Estimates, from a fitted model

# ML-estimated electronic permittivity; ML-estimated enthalpy of formation ΔH_f [eV/at.]; ML-estimated Vickers hardness H_V [gigapascals]; ML-estimated thermal conductivity [W/mK]
CdKP, 7.9 -0.48 2.10 3.48
Ca₂CSiN₄, 3.5 -1.2 5.7 7.5
RbBr₀.₉₂Cl₀.₀₈, 2.3 -2.0 0.085 1.95
Zn₂CrO₅, 4.3 -1.7 4.28 2.57
Yb₂SiF₁₀, 2.0 -3.9 4.71 2.20
Mn₂KSb₄F₂₅, 2.0 -2.6 1.59 1.51
Ba₂NiCl₂O₂ (I4/mmm, tetragonal), 3.9 -2.5 3.03 1.96
SrMn₂O₂N₂, 5.9 -1.4 5.5 3.72
NaP₂O₅, 2.4 -2.4 3.66 2.39
S₃F₂, 3.5 -0.8 0.88 1.63
Sr2Mg2Fe12O22, 4.8 -2.0 7.6 4.84
TlHoS₂ (R3̄m, rhombohedral), 6.9 -1.7 1.81 1.36
HoLuTa2O8, 4.4 -3.5 5.6 2.50
MnCl₁.₇I₀.₃, 3.5 -1.5 0.97 1.60
SnCaTe₃, 10 -0.8 1.40 0.71
Zr₀.₇Hf₀.₃PCl, 7.4 -1.6 3.70 3.76
MgK₂Ge₃Se₈ (P2₁2₁2₁, orthorhombic), 5.2 -0.79 1.88 0.78
KAs2, 7.1 -0.41 1.47 1.18
MnCl, 4.5 -1.0 1.45 2.65
Mg2Tl6Hg2Te4S3, 10 -0.48 0.73 0.289
Ga₄In₃Sb₇, 15 -0.18 3.37 7.1
MnRbI₃, 3.9 -1.2 0.58 0.59
Al0.41In0.03Fe0.532Rh0.028N (P63mc), 9 -0.71 9.7 19.2
CaSiP₂, 8 -0.8 6.9 7.7
GaSr₃Li₃As₄ (P6₃mc, hexagonal), 8 -1.0 4.09 1.91
HgBi2Se4, 17 -0.30 0.85 0.62
TmNdO₃ (Pnma, orthorhombic), 4.1 -3.8 7.3 2.21
Mg₀.₃₁Ni₀.₆₉O, 4.3 -1.8 7.4 16.2
Co0.85Ni0.15SnF6 (R-3), 2.1 -2.5 2.72 2.90
Ge0.9824Te0.95S0.05 (Fm-3m), 48 -0.20 1.08 2.06
Sc2VPO8 (I-4m2), 4.0 -3.1 9.6 6.5
Al₆Sr₇Yb₂O₁₉, 3.1 -3.5 9.1 2.85